A fitted model's guesses for known or invented materials

Task: estimate the ML-r2SCAN with HSE06 band edges result for N on S's site in Zr2N2S (P-3m1) (remark: further charges may be stable).
Answer: (−/0) thermodynamic transition level above the valence band edge 0.0 eV

Task: estimate the ML-HSE06 result for a N dopant on an O site (NO) in Cu$_{2}$Sr$_{3}$O$_{4}$ (P4/mmm, tetragonal) (remark: further charges may be stable).
Answer: (−/0) thermodynamic transition level above the valence band edge 1.7 eV

Q: What does ML-r2SCAN with HSE06 band edges give for a vanadium-on-Se antisite defect in V$_{2}$NbTa$_{2}$Se$_{2}$O$_{17}$ (Cm, monoclinic) (remark: further charges may be stable)?
A: The (−/0) thermodynamic transition level above the valence band edge is 2.3 eV.

Q: What does ML-HSE06 give for a Ga dopant on a Ge site (GaGe) in SnCa$_{2}$GeP$_{4}$ (I-4, tetragonal) (remark: further charges may be stable)?
A: The (−/0) thermodynamic transition level above the valence band edge is 0.2 eV.

Task: estimate the ML-HSE06 result for a Cd monovacancy (VCd) in AlCdSbSe (I2$_{1}$2$_{1}$2$_{1}$, orthorhombic) (remark: further charges may be stable).
Answer: (−/0) thermodynamic transition level above the valence band edge 0.4 eV

Q: What does ML-r2SCAN with HSE06 band edges give for a Li dopant on a Mg site (LiMg) in Mo$_{3}$MgSrO$_{8}$ (P6$_{3}$mc, hexagonal) (remark: further charges may be stable)?
A: The (−/0) thermodynamic transition level above the valence band edge is 1.0 eV.

Task: estimate the ML-r2SCAN+rVV10 with HSE06 band edges result for a Nb monovacancy (VNb) in C$_{10}$H$_{6}$Nb$_{2}$Se$_{4}$ (P-1, triclinic) (remark: further charges may be stable).
Answer: (−/0) thermodynamic transition level above the valence band edge 1.0 eV

Q: What does ML-DD-RSH-CAM give for a Lu dopant on a Zn site (LuZn) in GaZnON (Pca2$_{1}$, orthorhombic) (remark: further charges may be stable)?
A: The (−/0) thermodynamic transition level above the valence band edge is 3.9 eV.

Task: estimate the ML-r2SCAN+rVV10 with HSE06 band edges result for a Nb dopant on a Hf site (NbHf) in HfTl$_{2}$Se$_{3}$ (P2$_{1}$/m, monoclinic) (remark: further charges may be stable).
Answer: (−/0) thermodynamic transition level above the valence band edge 0.6 eV

Task: estimate the ML-r2SCAN with HSE06 band edges result for a P monovacancy (VP) in GaBePSe (R3m, rhombohedral) (remark: further charges may be stable).
Answer: (−/0) thermodynamic transition level above the valence band edge 1.3 eV

Task: estimate the ML-HSE06 result for the Os self-interstitial (Os$_{\mathrm{i}}$) in OsRbF$_{6}$ (R-3m, rhombohedral) (remark: further charges may be stable).
Answer: (−/0) thermodynamic transition level above the valence band edge 3.8 eV

Task: estimate the ML-r2SCAN+rVV10 with HSE06 band edges result for a Te monovacancy (VTe) in ordered MoTe$_{1.5}$S$_{0.5}$ (P6$_{3}$/mmc, hexagonal) (remark: further charges may be stable).
Answer: (−/0) thermodynamic transition level above the valence band edge 0.7 eV